Machine-learning estimates for real and hypothetical materials.

crystal  space group  method  ε′(633 nm)
Y4Cu2AgPd  I4mm  ML-r²SCAN  -4.5
Mn2FeAl  P4mm  ML-r²SCAN  0.0
Ba2Au7Sn  P-4m2  ML-r²SCAN  -7.7
ScSb8Ir2Pd4W2  Cm  ML-r²SCAN  5.5